Estimates, from a fitted model

# ML-estimated band gap [eV]; ML-estimated highest phonon frequency [cm-1]
Sr0.2Ca0.8I2 | 5.6, 185
NaAl2P2H8O12F | 7.3, 3073
SrYCu0.94Ag0.06Te3 | 1.4, 172
Zn2C6I9ClO6 | 3.1, 1667
potassium tricyanomethanide | 5.2, 2261
LiNbS2O7 | 3.7, 1141
Zn0.98Cd0.02Te | 2.3, 186
Ge0.3Ti0.7Se2 | 0.31, 322
CsNaZrO3 (Cmcm) | 4.8, 704
ScAgHg2S4 | 1.8, 358
AsPS4 | 2.6, 565
Si0.05Kr0.95 | 10.1, 197
NaLa0.72Gd0.28Se2O6 | 5.1, 828
DyTiClO3 | 3.6, 803
Cu2GeS2.42Se0.58 | 1.5, 396
Li2SiMgSe4 | 3.3, 454